Surrogate-model predictions

compound	method	remark	result
Au<sub>2</sub>O<sub>3</sub>(010) on a Na<sub>3</sub>Sb(10-10) substrate	estimated r²SCAN+rVV10	-	interface separation energy 2.18 J m-2
Co<sub>2</sub>MnGa(100) on a Pt<sub>3</sub>Si(110) substrate	estimated r²SCAN+rVV10	-	interface separation energy 4.38 J m-2
BaAgSb(0001) on a CaMg<sub>2</sub>Bi<sub>2</sub>(0001) substrate	estimated r²SCAN+rVV10	-	interface separation energy 0.88 J m-2
Na(110)/LiCl(110) (rock salt type)	estimated r²SCAN+rVV10	this method failed a lab check: a work of adhesion's change between two substrates	work of interfacial separation per unit area 0.3 J m-2
TaC(100) on a ScPd<sub>3</sub>(110) substrate	estimated r²SCAN+rVV10	-	interface separation energy 2.64 J m-2
K<sub>2</sub>SO<sub>4</sub>(100) on a BaF<sub>2</sub>(111) substrate	estimated r²SCAN+rVV10	-	interface separation energy 0.27 J m-2
YMg(100) on a WC(10-10) substrate	estimated r²SCAN+rVV10	-	interface separation energy 3.79 J m-2
Zr(10-10) on a Ni<sub>3</sub>Sn<sub>4</sub>(100) substrate	estimated r²SCAN+rVV10	-	interface separation energy 4.04 J m-2
Mo<sub>3</sub>Si(100) on a TiGe<sub>2</sub>(111) substrate	estimated r²SCAN+rVV10	-	interface separation energy 3.73 J m-2
Cd(0001) on a CaGe<sub>2</sub>O<sub>5</sub>(10-1) substrate	estimated r²SCAN+rVV10	this method failed a lab check: work of separation	interface separation energy 0.78 J m-2
BeO(11-20) on a KLaTe<sub>2</sub>(01-12) substrate	estimated r²SCAN+rVV10	-	interface separation energy 0.27 J m-2
Fe(110)/SrMoO<sub>4</sub>(112) (scheelite type)	estimated r²SCAN+rVV10	this method failed a lab check: a work of adhesion's change between two substrates	work of interfacial separation per unit area 1.2 J m-2
Pnnm InS(100) on Pnma CaSnO3(010)	estimated r²SCAN+rVV10	-	interface separation energy 0.84 J m-2
Pd(111) on a CaCl<sub>2</sub>(110) substrate	estimated r²SCAN+rVV10	this method failed a lab check: work of separation	interface separation energy 0.63 J m-2
Pb<sub>2</sub>O<sub>3</sub>(100) on a ZnSe(110) substrate	estimated r²SCAN+rVV10	-	interface separation energy 0.84 J m-2
YH<sub>2</sub>(111) on a Tm(0001) substrate	estimated r²SCAN+rVV10	-	interface separation energy 2.12 J m-2
V(110) on a Pd(111) substrate	estimated r²SCAN+rVV10	-	interface separation energy 5.88 J m-2
YSi(001) on a Mg<sub>2</sub>Sn(111) substrate	estimated r²SCAN+rVV10	this method failed a lab check: work of separation	interface separation energy 1.29 J m-2
Mo<sub>5</sub>Si<sub>3</sub>(100) on a RuSi(100) substrate	estimated r²SCAN+rVV10	this method failed a lab check: work of separation	interface separation energy 4.37 J m-2
Zr(0001) on a HfSi<sub>2</sub>(021) substrate	estimated r²SCAN+rVV10	-	interface separation energy 3.82 J m-2
Fd-3m HfW2(110) on Fd-3m YIr2(110)	estimated r²SCAN+rVV10	-	interface separation energy 6.26 J m-2
LaCd(100) on a CaMg<sub>2</sub>Bi<sub>2</sub>(0001) substrate	estimated r²SCAN+rVV10	this method failed a lab check: work of separation	interface separation energy 1.39 J m-2
polar orthorhombic ZrO<sub>2</sub>(100) on a t-HfO<sub>2</sub>(001) substrate	estimated r²SCAN+rVV10	-	interface separation energy 2.64 J m-2
HgIn(10-14) on an AgGaS<sub>2</sub>(101) substrate	estimated r²SCAN+rVV10	this method failed a lab check: work of separation	interface separation energy 0.92 J m-2
Cs<sub>2</sub>PtC<sub>2</sub>(10-10) on a GdTaO<sub>4</sub>(001) substrate	estimated r²SCAN+rVV10	-	interface separation energy 0.49 J m-2
MgPd(110) on a LaBr<sub>3</sub>(10-10) substrate	estimated r²SCAN+rVV10	this method failed a lab check: work of separation	interface separation energy 0.41 J m-2
Cmcm VB(010) on P63/mmc La(0001)	estimated r²SCAN+rVV10	-	interface separation energy 2.96 J m-2
NbB(001) on a PdHg(101) substrate	estimated r²SCAN+rVV10	-	interface separation energy 2.97 J m-2
cubic CdSe(110) on a cubic ZrO<sub>2</sub>(110) substrate	estimated r²SCAN+rVV10	-	interface separation energy 0.75 J m-2
TaB<sub>2</sub>(10-12) on a Na(100) substrate	estimated r²SCAN+rVV10	-	interface separation energy 1.43 J m-2
Ag(111)/VN(110) (rock salt type)	estimated r²SCAN+rVV10	this method has passed no lab check, and failed one on pairs that react	work of interfacial separation per unit area 1.95 J m-2
Im-3m Nb(111) on P63/mmc Ti2InN(0001)	estimated r²SCAN+rVV10	-	interface separation energy 4.01 J m-2